Y₃AsTe₃ [P6₃/m]
functional: ML-r2SCAN+rVV10
bulk modulus K: 38.4 GPa

BiTeS glass (atomic ratio Bi:Te:S = 42:34:24)
functional: ML-r2SCAN+rVV10
remark: a learned potential made the glass
elastic modulus: 23.9 GPa